Machine-learning estimates for materials that may not exist.

## AlRh/ZrO2, with 7 interfacial O atoms per nm²
ML-r2SCAN meta-GGA results
remark: a learned potential made the glass
unrelaxed Wad: 3.9 J m-2

## Sr3Pb/ZrO2
ML-r2SCAN meta-GGA results
remark: a learned potential made the glass
unrelaxed Wad: 2.8 J m-2

## RuLa/HfO2
ML-r2SCAN meta-GGA results
remark: a learned potential made the glass
unrelaxed Wad: 2.7 J m-2

## crystalline Hf3AlN4 on amorphous ZrO2 with 4.5 O/nm² between them
ML-r2SCAN meta-GGA results
remark: a learned potential made the glass
unrelaxed Wad: 5.5 J m-2

## largely disordered Be3Pt/HfO2
ML-r2SCAN meta-GGA results
remark: a learned potential made the glass
unrelaxed Wad: 3.5 J m-2

## CoV/HfO2
ML-r2SCAN meta-GGA results
remark: a learned potential made the glass
unrelaxed Wad: 2.9 J m-2

## crystalline CrRu/ZrO2, with 2 interfacial O atoms per nm²
ML-r2SCAN meta-GGA results
remark: a learned potential made the glass
unrelaxed Wad: 2.8 J m-2

## Nb3Pb on amorphous ZrO2
ML-r2SCAN meta-GGA results
remark: a learned potential made the glass
unrelaxed Wad: 1.2 J m-2

## Al3Ti/HfSiO4
ML-r2SCAN meta-GGA results
remark: a learned potential made the glass
unrelaxed Wad: 1.2 J m-2

## Zn3Mo on amorphous Al2O3
ML-r2SCAN meta-GGA results
remark: a learned potential made the glass
unrelaxed Wad: 0.9 J m-2

## WZn on amorphous HfO2 with 2 O/nm² between them
ML-r2SCAN meta-GGA results
remark: a learned potential made the glass
unrelaxed Wad: 2.3 J m-2

## Au3Ta on amorphous Al2O3 with 4.5 O/nm² between them
ML-r2SCAN meta-GGA results
remark: a learned potential made the glass
unrelaxed Wad: 2.5 J m-2